ML-r2SCAN+rVV10 gives HfZr2Cl6 (space group Cm) a bulk modulus K of 35.5 GPa.
ML-r2SCAN predicts that Ru₂La₃Si₂C₃ (space group I4/mmm) has a bulk modulus K of 132 GPa.
ML-r2SCAN predicts that Ti₃AlN₅ (space group Cm) has a bulk modulus K of 230 GPa.
ML-r2SCAN+rVV10 predicts that Ca₃Te₂Se (space group P3̄m1) has a bulk modulus K of 45.2 GPa.